Estimated by a model fitted to DFT

Compound & Functional & Remark & Work of separation [J/m²] \\
\hline
Pm-3m LaSn3(110) on Cmmm Ta5B6(010) & estimated r2SCAN+rVV10 & - & 2.5 \\
ditantalum silicide (211) [I4/mcm]/palladium monogermanide (101) [Pnma] interface & estimated r2SCAN+rVV10 & - & 3.08 \\
PtGeSe(010) [Pca2_1]/aluminum tetraoxycarbide (010) [Cmc2_1] interface & estimated r2SCAN+rVV10 & - & 0.48 \\
P4/mbm Ta3B2(100) on I4/mmm TiH2(112) & estimated r2SCAN+rVV10 & - & 3.28 \\
trinickel silicide (100) [Pm-3m]/Ir3Si(001) [I4/mcm] interface & estimated r2SCAN+rVV10 & - & 5.63 \\
AgScO2(01-12) [R-3m]/indium germanate (010) [C2/m] interface & estimated r2SCAN+rVV10 & - & 1.35 \\
Ba3P2O8(0001) [R-3m]/InSbS3(001) [Pnma] interface & estimated r2SCAN+rVV10 & - & 0.27 \\
Pm-3m LaCd(111) on P-3m1 CaMg2Sb2(0001) & estimated r2SCAN+rVV10 & this method failed a lab check: work of separation & 1.2 \\
lithium fluoride (100) [Fm-3m]/dysprosium chloride (010) [Cmcm] interface & estimated r2SCAN+rVV10 & - & 0.21 \\
calcium tungstate (001) [I4_1/a]/cesium hexachloroplumbate(IV) (100) [Fm-3m] interface & estimated r2SCAN+rVV10 & - & 0.21 \\
LuRh2(110) [Fd-3m]/pentatitanium trisilicide (10-10) [P6_3/mcm] interface & estimated r2SCAN+rVV10 & - & 5.47 \\
molybdenum disilicide (001) [I4/mmm]/TiTc(100) [Pm-3m] interface & estimated r2SCAN+rVV10 & - & 6.6 \\
YNi2(111) [Fd-3m]/scandium antimonide (100) [Fm-3m] interface & estimated r2SCAN+rVV10 & - & 2.02 \\
nickel monoboride (110) [Cmcm]/titanium disilicide (021) [Cmcm] interface & estimated r2SCAN+rVV10 & - & 3.29 \\
Hf3AlN(001) [Cmcm]/sodium(110) [Im-3m] interface & estimated r2SCAN+rVV10 & - & 1.12 \\
tin monosulfide (100) [Pnma]/actinium oxide (0001) [P-3m1] interface & estimated r2SCAN+rVV10 & - & 0.62 \\